None of the values below was calculated or measured; each is a machine-learned estimate of what the named method would yield. Some random noise has been added.

The pairing energy for neutral pair from neutral constituents (isolated defects minus complex) that estimated HSE06 assigns to a defect pair of a W interstitial defect and an Al self-interstitial (Wᵢ–Alᵢ) in rhombohedral perovskite lanthanum aluminium oxide is 2.0 eV.
With exchange and correlation described by estimated HSE06, the pair binding energy (neutral pair from neutral constituents, isolated defects minus complex) for a S–Ta defect pair (S$_\text{i}$–Ta$_\text{Mo}$) in molybdenite (molybdenum disulfide) (P6$_3$/mmc) is about 0.19 eV.
The predicted segregation energy (negative when the best interface site is more stable than a site inside the semiconductor) for a single beryllium atom replacing Si at the junction of a-Ga2O3 and Si3Ge(001) (remark: an idealized interface; a learned potential made the glass), using estimated r2SCAN, is -0.5 eV.
Modelling the vacancy-Pt pair (v_Zn–Ptᵢ) in ZnSe with estimated HSE06, one finds that the pair binding energy (neutral pair from neutral constituents, isolated defects minus complex) is about 3.77 eV.
The predicted defect-defect binding energy for platinum substituting for W directly beside an added vanadium atom on top of the layer in ML WSe2 (remark: all defects neutral), using estimated HSE06, is 3.8 eV.
The estimated HSE06 number for the binding energy (positive = bound) for neutral pair from neutral constituents of a defect pair of Zr replacing Ca and Sb replacing F in cubic CaF2 is 3.5 eV.
The short answer is that the estimated HSE06 pair binding energy (neutral pair from neutral constituents, energy released on pairing) for the zinc-zirconium pair (Zn_Si–Zr_i) in zincblende SiC is 4.35 eV.
Here the binding energy E_b (neutral defects, energy released on pairing) for Sb substituting for O paired with Ta in an interstitial position in rhombohedral perovskite LAO is given by estimated HSE06 as about 4.78 eV.
This section concerns Li(110) on AlN(11-20) with chlorine at 11.2 atoms per nm² between them (remark: this method failed its lab check), whose work of separation (relaxed, with the impurity staying on whichever surface gives the lower energy) in estimated r2SCAN+rVV10 is 1.65 J/m2.
With exchange and correlation described by estimated HSE06, the pairing energy (isolated neutral defects minus neutral pair, positive if bound) for substitutional cadmium on the Te site in the first coordination shell of gallium occupying one Te site in ML MoTe2 is about 0.8 eV.
If you need the binding energy (positive if they attract) (between neutral defects) for the complex formed by Ge-site Pd and Ge-site Cu (Pd_Ge–Cu_Ge) in zincblende Si0.5Ge0.5 (F-43m, No. 216, ordered alloy structure), estimated HSE06 gives about 0.4 eV.
Estimated interfacial segregation energy (energy at the preferred interface site, taking the semiconductor interior as zero) for an extra gold atom between lattice sites located at the Si(110)/PdSn3 boundary (remark: an idealized interface) (estimated r2SCAN): -2.8 eV.
In the estimated HSE06 description of the cadmium–cobalt complex (Cd$_\text{Si}$–Co$_\text{Si}$) in silicon-I, the binding energy E$_b$ for neutral pair from neutral constituents (isolated defects minus complex) is 0.3 eV.
Question: For the Sn(100)/CaF2(111) interface after the addition of 3.5e14 atoms/cm² of fluorine (remark: not checked against measurements), what is the relaxed work of separation (cost per unit area of detaching the film, with the impurity on the more favourable face) in estimated r2SCAN? Answer: about 0.3 J/m2.
